Surrogate-model predictions

Calculations on Fd-3m LaNi2(111) on Fd-3m TiW(111) [bcc (111)] with estimated r²SCAN+rVV10 yield a work of separation of 3.01 J/m².
Calculations on MgCu2-type ScNi2(100) on rhombohedral PdCoO2(0001) with estimated r²SCAN+rVV10 yield a work of separation of 4.8 J/m².
With estimated r²SCAN+rVV10, we obtain for triclinic Fe3Al2Si3(001) on rhombohedral Sr2NBr(0001) a work of separation of 0.53 J/m².
Calculations on P4/mbm V3B2(100) on P-3m1 Ti2O(01-11) with estimated r²SCAN+rVV10 yield a work of separation of 4.6 J/m².